Within ML-r2SCAN, Cu$_3$MoO$_3$ (space group P2$_1$/m, monoclinic) is found to have a ρλ along the most favorable axis of 18 ×10⁻¹⁶ Ω m².